# Approximate values from a learned model for real and hypothetical materials

Q: What does ML-hybrid DFT (HSE06) give for Sc4Hf3Zr2C6N2HF (R3m)?
A: The predicted bandgap energy is 0.00 eV.

Q: What does ML-r2SCAN+rVV10 with HSE06 band edges give for Re(0001) on top of SrO(001)?
A: The Schottky barrier Φ_n is 2.03 eV.

Task: estimate the ML-DFT (r2SCAN) result for LaFe7Ga16 (P1).
Answer: bulk modulus K 92 GPa

Q: What does ML-r2SCAN+rVV10 give for a cubic CoSi2(111)/cubic NbN(100) junction (remark: this method failed a lab check)?
A: The interface separation energy is 2.26 J/m^2.